At the ML-r²SCAN+rVV10 level, the (1-11) surface of Sc2SnTe5 (space group P-1) shows a work function of 5.25 eV.

At the ML-r²SCAN+rVV10 level, melt-quenched amorphous (In2O3)0.607(SnO2)0.291(Ga2O3)0.051(Al2O3)0.051 (remark: a learned potential made the glass) shows a Young's modulus E of 113 GPa.